A fitted model's guesses for materials that may not exist (not simulated directly)

With ML-RPBE, we obtain for the (110) surface of O2RhZn (Fm-3m) a hydrogen adsorption energy calculated with the RPBE functional of -0.7 eV. With an ML model of the study of adsorption in HSE06+D4 (starting from r2SCAN's structures), we obtain for the MgHfW3O12(100) surface (P213) an energy of adsorption of OH from the D4-corrected HSE06 hybrid functional of 1.3 eV. Calculations on interstitial Mg diffusion in Mg3ZnS4 (Cm) (ion charge: 2, path: the easiest) with ML-r2SCAN on a learned potential's paths yield an E_mig of 0.8 eV. With ML-HSE06 with spin–orbit coupling, we obtain for the interface of InGaP (In content 43.75%) with GaAsP (P content 87.5%), pseudomorphic on GaAs0.875Sb0.125(001) (remark: this method failed a lab check) a valence band lineup (first layer measured from the second layer) of -0.2 eV. Calculations on Si on Mg's site in Mg2SiSe4 (Pnma) with ML-r2SCAN with HSE06 band edges (remark: further charges may be stable) yield a (1+/0) charge transition level above the VBM of 1.3 eV. With an ML model of a learned potential, we obtain for amorphous As0.39Te0.27Se0.13S0.21 a volumetric mass density of 4.4 g cm⁻³. With ML-r²SCAN, we obtain for MnCo7 (Fm-3m) an estimated electronic band gap of 0.0 eV. Calculations on Tb2NiMnO6 (P21/c) with ML-r2SCAN+U and HSE06 yield a static dielectric constant κ of 17. Calculations on MoN2 (R-3) with ML-r²SCAN yield a static dielectric constant κ of 21. With ML-HSEsol, we obtain for Sr5Sn2P6 (Pbam) a clamped-ion dielectric permittivity ε(∞) of 8. With ML-r2SCAN+rVV10, we obtain for P63mc BeO(0001)B on P2/c InTaO4(010) (remark: this method failed a lab check) an interfacial work of separation of 1.8 J m⁻². Calculations on CsGe2I5 (C2/m) with ML-r2SCAN+rVV10 yield a formation energy from the elements of -0.6 eV atom⁻¹. Calculations on Ca5Rh3O12 (P-62m) with ML-r²SCAN (remark: without LO-TO splitting) yield a highest optical phonon frequency at Γ of 665 1/cm. With ML-r²SCAN, we obtain for Ra2LuNpO6 (Fm-3m) an effective mass of holes of 7 mₑ. With ML-r2SCAN+rVV10 with HSE06 band edges, we obtain for monolayer WSSe (Se side down) contacted by hafnium ditelluride (remark: this method failed a lab check) a φ_Bn of 1.5 eV. Calculations on Ti2TlFe7Au2 (P4/mbm) with ML-r²SCAN yield a formation energy from the elements of 0.0 eV atom⁻¹.